# ML estimates for known or invented materials (not calculations)

Calculations on single-layer molybdenum disulfide in contact with bismuth (01-12) with ML-r²SCAN+rVV10 yield a work of adhesion W_adh for rigid separation of 0.4 J/m^2.

With ML-r²SCAN+rVV10, we obtain for monolayer WSi2N4 on Ag(111) a work of adhesion W_adh for rigid separation of 0.4 J/m^2.

Calculations on single-layer molybdenum diselenide in contact with tungsten (110) with ML-r²SCAN+rVV10 yield a work of adhesion W_adh for rigid separation of 1.5 J/m^2.

With ML-r²SCAN+rVV10, we obtain for single-layer bismuth oxyiodide in contact with gallium (010) a work of adhesion W_adh for rigid separation of 0.3 J/m^2.

With ML-r²SCAN+rVV10, we obtain for single-layer zirconium trisulfide in contact with vanadium disulfide a work of adhesion W_adh for rigid separation of 0.3 J/m^2.

Calculations on single-layer molybdenum ditelluride in contact with zirconium silicon telluride with ML-r²SCAN+rVV10 yield a work of adhesion W_adh for rigid separation of 0.3 J/m^2.

Calculations on single-layer germanium monosulfide in contact with iridium oxide (110) with ML-r²SCAN+rVV10 yield a work of adhesion W_adh for rigid separation of 2.8 J/m^2.

With ML-r²SCAN+rVV10, we obtain for single-layer MoSi2N4 in contact with tin (100) a work of adhesion W_adh for rigid separation of 0.3 J/m^2.